{"formula": "amorphous Ge40Te47S13", "xc": "ML-r2SCAN+rVV10", "remark": "a learned potential made the glass", "energy of formation from the elements [eV/atom]": 0.00}
{"formula": "cubic TiW3(1 1 1) surface", "sg": "Pm-3m, No. 221", "xc": "an ML model of the study of adsorption in HSE06 (starting from r2SCAN's structures)", "adsorption energy E_ads of O at the HSE06 level [eV]": -2.25}
{"formula": "hexagonal Lu5Zr3(0001) surface", "sg": "P63/mcm, No. 193", "xc": "ML-r2SCAN meta-GGA", "work function [eV]": 3.23}
{"formula": "molybdenum(110) on top of zinc phosphide (001)", "xc": "ML-r2SCAN+rVV10 with HSE06 band edges", "remark": "this method failed a lab check", "Schottky barrier to the conduction band [eV]": 0.85}
{"formula": "trigonal GdK2FeH8(10-11) surface", "sg": "P-3m1, No. 164", "case": "from the bulk band edges", "xc": "ML-r2SCAN meta-GGA", "valence band maximum below the vacuum level [eV]": 3.61}
{"formula": "luzonite-type In0.25Ga0.75N", "case": "H_i center", "xc": "ML-r2SCAN with HSE06 band edges", "remark": "further charges may be stable", "trap level E_t − E_v (+1/0) [eV]": 2.11}
{"formula": "cubic Tc6AgSn8Pd2Au4", "sg": "P-43m, No. 215", "xc": "ML-r2SCAN meta-GGA", "bulk modulus B [GPa]": 135}
{"formula": "cubic Sm2Y4Ir6O21", "sg": "Fd-3m, No. 227", "xc": "ML-r2SCAN meta-GGA", "E_form [eV/atom]": -2.29}